Estimates for ideal, clean interfaces

Calculations on P63/mmc Ti(0001) on I222 Ag2BaSnSe4(001) with ML-estimated r2SCAN+rVV10 (remark: this method failed a lab check: work of separation) yield a work of separation of 2.65 J/m². Calculations on cubic RbCl(100) on top of monoclinic HfO₂(11-1) with ML-estimated r2SCAN+rVV10 yield a work of separation of 0.48 J/m². Calculations on P-31m SrSb2O6(11-20) on P-3m1 La2O2Se(0001) with ML-estimated r2SCAN+rVV10 yield a work of separation of 1.43 J/m². With ML-estimated r2SCAN+rVV10, we obtain for Fm-3m Pt(100) on P21/c NdSe2(100) (remark: this method failed a lab check: work of separation) a work of separation of 2.19 J/m². With ML-estimated r2SCAN+rVV10, we obtain for cubic FeNi₃(110) on top of β-W(110) a work of separation of 5.04 J/m². Calculations on Immm V3B4(001) on P42/mnm MgTa2O6(100) with ML-estimated r2SCAN+rVV10 (remark: this method failed a lab check: work of separation) yield a work of separation of 2.01 J/m². Calculations on hexagonal MgB₂(10-11) on top of rhombohedral B(10-11) with ML-estimated r2SCAN+rVV10 (remark: this method failed a lab check: work of separation) yield a work of separation of 3.13 J/m². Calculations on cubic Pd₃Sn(111) on top of trigonal GaAsO₄(0001) with ML-estimated r2SCAN+rVV10 (remark: this method failed a lab check: work of separation) yield a work of separation of 1.34 J/m². Calculations on rhombohedral MoB₂(10-11) on top of CrB-type TaB(010) with ML-estimated r2SCAN+rVV10 yield a work of separation of 5.24 J/m². Calculations on WC-type MoP(10-10) on top of trigonal CaCd₂Sb₂(01-11) with ML-estimated r2SCAN+rVV10 (remark: this method failed a lab check: work of separation) yield a work of separation of 1.02 J/m². With ML-estimated r2SCAN+rVV10, we obtain for cubic La(111) on top of cubic Ir(111) a work of separation of 4.48 J/m². With ML-estimated r2SCAN+rVV10, we obtain for η′-Cu₆Sn₅(001) on top of fcc Rh(100) a work of separation of 3.71 J/m². With ML-estimated r2SCAN+rVV10, we obtain for Fm-3m CaO(100) on P-4m2 Ga2AsP(001) [zincblende (100)] a work of separation of 0.93 J/m². With ML-estimated r2SCAN+rVV10, we obtain for tetragonal Pt₃Ge(101) on top of cubic CaS(100) (remark: this method failed a lab check: work of separation) a work of separation of 1.14 J/m². With ML-estimated r2SCAN+rVV10, we obtain for tetragonal W₅Si₃(100) on top of rhombohedral RbNdO₂(0001) (remark: this method failed a lab check: work of separation) a work of separation of 0.51 J/m². With ML-estimated r2SCAN+rVV10, we obtain for Pm-3m VRh3(110) on Fm-3m Pd(110) a work of separation of 5.5 J/m².